# A fitted model's guesses for materials that may not exist

[an ML model of a dielectric-dependent hybrid+SOC] AgTaO₃/LaIn₀.₅Lu₀.₅O₃ heterostructure, strained to KTaO₃ (001) (remark: this method failed a lab check): electron barrier from the first layer into the second = 2.61 eV
[an ML model of a dielectric-dependent hybrid+SOC] BiScO₃/Ba₀.₅Sr₀.₅Hf₀.₂₅Ti₀.₇₅O₃ heterostructure, strained to KNbO₃ (001) (remark: this method failed a lab check): electron barrier from the first layer into the second = -0.79 eV
[an ML model of a dielectric-dependent hybrid+SOC] β-Al0.25In0.5Ga1.25O3/β-Al0.25Ga1.75O3 on β-Al1.5In0.5O3(001) (remark: this method failed a lab check): electron barrier from the first layer into the second = 0.38 eV
[an ML model of a dielectric-dependent hybrid+SOC] β-Al₀.₂₅In₀.₅Ga₁.₂₅O₃/β-(Al₀.₆₂₅Ga₀.₃₇₅)₂O₃ heterostructure, strained to β-Al₀.₂₅In₀.₂₅Ga₁.₅O₃ (001) (remark: this method failed a lab check): electron barrier from the first layer into the second = 1.17 eV
[an ML model of a dielectric-dependent hybrid+SOC] β-Al₁.₂₅In₀.₂₅Ga₀.₅O₃/β-(Al₀.₁₂₅Ga₀.₈₇₅)₂O₃ heterostructure, strained to β-Al₀.₂₅Ga₁.₇₅O₃ (010) (remark: this method failed a lab check): electron barrier from the first layer into the second = -0.49 eV
[an ML model of a dielectric-dependent hybrid+SOC] β-In0.25Ga1.75O3/β-Al0.25In0.25Ga1.5O3 on β-AlGaO3(001) (remark: this method failed a lab check): electron barrier from the first layer into the second = 0.19 eV
[an ML model of a dielectric-dependent hybrid+SOC] β-AlIn0.25Ga0.75O3/β-Al1.5In0.25Ga0.25O3 on β-Ga2O3(−201) (remark: this method failed a lab check): electron barrier from the first layer into the second = 0.38 eV
[an ML model of a dielectric-dependent hybrid+SOC] β-(In₀.₁₂₅Ga₀.₈₇₅)₂O₃/β-(Al₀.₆₂₅Ga₀.₃₇₅)₂O₃ heterostructure, strained to β-Al₀.₅Ga₁.₅O₃ (2̄01) (remark: this method failed a lab check): electron barrier from the first layer into the second = 1.14 eV
[an ML model of a dielectric-dependent hybrid+SOC] β-(Al₀.₃₇₅Ga₀.₆₂₅)₂O₃/β-Al₀.₅In₀.₅GaO₃ heterostructure, strained to β-Al₁.₂₅In₀.₅Ga₀.₂₅O₃ (001) (remark: this method failed a lab check): electron barrier from the first layer into the second = -0.61 eV
[an ML model of a dielectric-dependent hybrid+SOC] AgNbO3/PbHf0.5Ti0.5O3 on BiScO3(001) (remark: this method failed a lab check): electron barrier from the first layer into the second = 1.06 eV
[an ML model of a dielectric-dependent hybrid+SOC] CaSnO₃/KTa₀.₇₅Nb₀.₂₅O₃ heterostructure, strained to NaTa₀.₂₅Nb₀.₇₅O₃ (001) (remark: this method failed a lab check): electron barrier from the first layer into the second = -1.14 eV
[an ML model of a dielectric-dependent hybrid+SOC] KTa₀.₇₅Nb₀.₂₅O₃/KNbO₃ heterostructure, strained to Ba₀.₅Sr₀.₅ZrO₃ (001) (remark: this method failed a lab check): electron barrier from the first layer into the second = -0.43 eV
[an ML model of a dielectric-dependent hybrid+SOC] β-Al₀.₂₅In₀.₂₅Ga₁.₅O₃/β-Al₁.₂₅In₀.₅Ga₀.₂₅O₃ heterostructure, strained to β-Al₁.₂₅In₀.₅Ga₀.₂₅O₃ (010) (remark: this method failed a lab check): electron barrier from the first layer into the second = 0.41 eV
[an ML model of a dielectric-dependent hybrid+SOC] PbSnO₃/BiSc₀.₂₅In₀.₇₅O₃ heterostructure, strained to BiSc₀.₂₅In₀.₇₅O₃ (001) (remark: this method failed a lab check): electron barrier from the first layer into the second = 0.73 eV
[an ML model of a dielectric-dependent hybrid+SOC] β-(Al₀.₇₅In₀.₂₅)₂O₃/β-AlIn₀.₂₅Ga₀.₇₅O₃ heterostructure, strained to β-Al₀.₇₅In₀.₂₅GaO₃ (010) (remark: this method failed a lab check): electron barrier from the first layer into the second = -0.19 eV
[an ML model of a dielectric-dependent hybrid+SOC] SrHf₀.₇₅Ti₀.₂₅O₃/KNbO₃ heterostructure, strained to LaInO₃ (001) (remark: this method failed a lab check): electron barrier from the first layer into the second = -1.63 eV
[an ML model of a dielectric-dependent hybrid+SOC] LaAl0.75Sc0.25O3/Ba0.5Sr0.5Hf0.25Ti0.75O3 on SrZr0.75Sn0.25O3(001) (remark: this method failed a lab check): electron barrier from the first layer into the second = -2.25 eV
[an ML model of a dielectric-dependent hybrid+SOC] K₀.₅Ag₀.₅NbO₃/Sr₀.₅Pb₀.₅Hf₀.₅Ti₀.₅O₃ heterostructure, strained to PrScO₃ (001) (remark: this method failed a lab check): electron barrier from the first layer into the second = 1.27 eV
[an ML model of a dielectric-dependent hybrid+SOC] β-Al₀.₂₅In₀.₅Ga₁.₂₅O₃/β-(Al₀.₃₇₅Ga₀.₆₂₅)₂O₃ heterostructure, strained to β-Ga₂O₃ (2̄01) (remark: this method failed a lab check): electron barrier from the first layer into the second = 0.63 eV
[an ML model of a dielectric-dependent hybrid+SOC] BiGaO3/K0.5Ag0.5Ta0.75Sb0.25O3 on LSAT(001) (remark: this method failed a lab check): electron barrier from the first layer into the second = -0.23 eV
[an ML model of a dielectric-dependent hybrid+SOC] YScO₃/NaSbO₃ heterostructure, strained to BaSnO₃ (001) (remark: this method failed a lab check): electron barrier from the first layer into the second = -4.04 eV
[an ML model of a dielectric-dependent hybrid+SOC] β-(Al₀.₇₅Ga₀.₂₅)₂O₃/β-AlGaO₃ heterostructure, strained to β-Ga₂O₃ (2̄01) (remark: this method failed a lab check): electron barrier from the first layer into the second = -0.38 eV
[an ML model of a dielectric-dependent hybrid+SOC] β-(Al₀.₇₅Ga₀.₂₅)₂O₃/β-AlIn₀.₂₅Ga₀.₇₅O₃ heterostructure, strained to β-Al₁.₅In₀.₂₅Ga₀.₂₅O₃ (010) (remark: this method failed a lab check): electron barrier from the first layer into the second = -0.94 eV
[an ML model of a dielectric-dependent hybrid+SOC] β-(Al₀.₆₂₅Ga₀.₃₇₅)₂O₃/β-Sc₂S₃ heterostructure, strained to β-Al₁.₅In₀.₂₅Ga₀.₂₅O₃ (2̄01) (remark: this method failed a lab check): electron barrier from the first layer into the second = -1.40 eV
[an ML model of a dielectric-dependent hybrid+SOC] SrZr0.25Ti0.75O3/K0.5Na0.5Nb0.5Sb0.5O3 on Ba0.5Ca0.5TiO3(001) (remark: this method failed a lab check): electron barrier from the first layer into the second = 0.60 eV
[an ML model of a dielectric-dependent hybrid+SOC] β-AlGaO₃/β-Al₁.₅In₀.₂₅Ga₀.₂₅O₃ heterostructure, strained to β-AlIn₀.₂₅Ga₀.₇₅O₃ (2̄01) (remark: this method failed a lab check): electron barrier from the first layer into the second = 0.19 eV
[an ML model of a dielectric-dependent hybrid+SOC] β-(Al₀.₇₅Ga₀.₂₅)₂O₃/β-Ga₂O₃ heterostructure, strained to β-Al₁.₂₅In₀.₂₅Ga₀.₅O₃ (010) (remark: this method failed a lab check): electron barrier from the first layer into the second = -1.52 eV
[an ML model of a dielectric-dependent hybrid+SOC] BaTiO₃/KNb₀.₅Sb₀.₅O₃ heterostructure, strained to Sr₀.₅Pb₀.₅SnO₃ (001) (remark: this method failed a lab check): electron barrier from the first layer into the second = 0.59 eV
[an ML model of a dielectric-dependent hybrid+SOC] β-Ga₂O₃/β-Al₀.₂₅In₀.₅Ga₁.₂₅O₃ heterostructure, strained to β-Ga₂O₃ (2̄01) (remark: this method failed a lab check): electron barrier from the first layer into the second = -0.04 eV
[an ML model of a dielectric-dependent hybrid+SOC] LaInO3/BaSnO3 on La0.5Y0.5ScO3(001) (remark: this method failed a lab check): electron barrier from the first layer into the second = -2.20 eV
[an ML model of a dielectric-dependent hybrid+SOC] NaSbO3/Ba0.5Sr0.5Hf0.25Ti0.75O3 on SrTiO3(001) (remark: this method failed a lab check): electron barrier from the first layer into the second = 1.22 eV
[an ML model of a dielectric-dependent hybrid+SOC] BiScO₃/SrHfO₃ heterostructure, strained to LaScO₃ (001) (remark: this method failed a lab check): electron barrier from the first layer into the second = 1.71 eV